A fitted model's guesses for materials that may not exist (not first-principles results)

Crystal, Space group, Theory, Remark, Result
C16H22O14P4Pr2, "P-1, triclinic", ML-r²SCAN+rVV10, 4f levels left out, band-gap shift per unit pressure -71 meV/GPa
La5Sb4P, "R-3m, rhombohedral", ML-r²SCAN+rVV10, -, single-crystal elastic constant C12 33 GPa
ScMn2GaC2, "P6_3/mmc, hexagonal", ML-DFT-r2SCAN, -, single-crystal elastic constant C12 79 GPa
Sr4Ca28Zn8InGe16Au7, "P4/nmm, tetragonal", ML-DFT-r2SCAN, -, ρ_0λ product 54.9 ×10⁻¹⁶ Ω m²
V6IrZn, Pm-3, ML-DFT-r2SCAN, -, ρ_0λ product 13.8 ×10⁻¹⁶ Ω m²
GeAl2O4, I-4, ML-r²SCAN+rVV10 shifted to the HSE06 gap, -, n_o(589 nm) 1.80
LiY4Co3C4, "P-31c, trigonal", ML-DFT-r2SCAN, -, imaginary dielectric function ε_2 (interband only) at 3 eV 9.5
InGa4Sb5, "Imm2, orthorhombic", ML-r²SCAN+SOC, -, valence-band spin-splitting constant 0.1841 eV Å